Please note that all values here are machine-learned estimates of the indicated method's results, not actual calculations or measurements. Some random noise has been added.

Modelling an interface holding an amount of Al equivalent to 0.89 ML between Al(001) and LiF(001) (rock salt structure) (remark: not checked against measurements) with surrogate r2SCAN, one finds that the relaxed work of adhesion is about 0.3 J/m².
If surrogate r2SCAN+rVV10 is used for an interface holding N at a coverage of 1.62 ML between La(111) and Ti-ended TiB2(0001) (aluminium diboride structure) (remark: this method has passed no lab check, and failed one on pairs that react), the resulting relaxed separation work is 4.5 J/m2.
According to surrogate r2SCAN, the work of separation for the Tl(0001)/KBr(001) (rock salt structure) junction incorporating Cl at an areal density of 7.0 nm^-2 (remark: not checked against measurements) equals about 0.1 J/m2.
For Mo(110) bonded to ZrO2(101) (tetragonal zirconia structure) with an amount of H equivalent to 0.90 ML in between (remark: this method failed a lab check: a work of adhesion's change between two substrates), the surrogate r2SCAN+rVV10 work of adhesion (energy per area to part the interface into relaxed surfaces, leaving the impurity where the energy is lower) is 0.5 J/m².
The surrogate r2SCAN functional places the relaxed work of adhesion for Al(001) on rutile-type TiO2(110) with 7.3e14 Cl atoms per square centimetre between them (remark: not checked against measurements) at 0.8 J/m².
As for niobium monoxide-type NbO(110) coated with Sn(100), with 6.7e14 H atoms per square centimetre at the boundary (remark: this method has passed no lab check, and failed one on pairs that react), the relaxed adhesion energy (work per area to split the interface, minimized over which surface keeps the impurity) with surrogate r2SCAN+rVV10 comes out at 1.25 J/m2.
[surrogate r2SCAN] The interfacial work of separation (both surfaces relaxed, impurity retained by the one that binds it more strongly) for the Bi(0001)/β-gallia-type Ga2O3(100) interface with Cl at an areal density of 14.2 nm^-2 (remark: not checked against measurements) is 0.0 J/m2.
